ML-r2SCAN+rVV10 with HSE06 band edges predicts that F-43m TiPtSn(110) on P31c Si3N4(10-10) has a valence band lineup (film measured from the substrate) of 1.75 eV.
ML-r2SCAN+rVV10 predicts that KHoTe2 (C2/c) has a mh* of 0.55 m0.
ML-r²SCAN gives V_Pb⁰ in LiPtPb4 (I4/mcm) (Pb-rich chemical potentials) a defect formation energy of 0.58 eV.
ML-r²SCAN gives Sc2Si4Al3 (C2/m) an unscreened plasma frequency of 3.84 eV.
ML-r2SCAN+rVV10 gives B-terminated ScB2(0001) (aluminium diboride type) with a Ni(001) overlayer (remark: this method failed a lab check) an ideal work of separation (W_sep) of 5.80 J m-2.
ML-r2SCAN with HSE06's shift predicts that amorphous La42Nb37Zr21 oxide (remark: a learned potential made the glass; this method failed a lab check) has an estimated Tauc band gap of 4.64 eV.
ML-HSE06 + spin-orbit coupling gives the InxAl1−xN (x = 0.0625)/AlxGa1−xN (x = 0.6875) heterojunction on a (10−10) GaN substrate (remark: this method failed a lab check) a conduction band lineup (second layer measured from the first layer) of -0.12 eV.
ML-r2SCAN+rVV10 with HSE06 band edges gives Fd-3m SrPd2(111)/R-3c CaCO3(10-11) (remark: this method failed a lab check) an n-SBH of 2.19 eV.
ML-r2SCAN with HSE06 band edges gives O vacancy in Mg2MnSnO6 (R3) (in the growth that favours it most) (remark: further charges may be stable) a defect formation energy at mid-gap of 1.62 eV.
ML-r²SCAN predicts that the (0 0 1) Bi2CrSbS6 surface (P2_1/m) (from the bulk band edges) has an IP of 5.51 eV.
ML-r2SCAN+rVV10 predicts that Pa-3 PdAs2(100) grown on F-43m AlP(110) (remark: this method failed a lab check) has a separation work of 1.10 J m-2.
an ML model of a dielectric-dependent hybrid + spin-orbit coupling predicts that La0.5Y0.5LuO3/KTaO3 on Sr0.5Pb0.5Sn0.75Ti0.25O3(001) (remark: this method failed a lab check) has a conduction band lineup (second layer measured from the first layer) of -3.19 eV.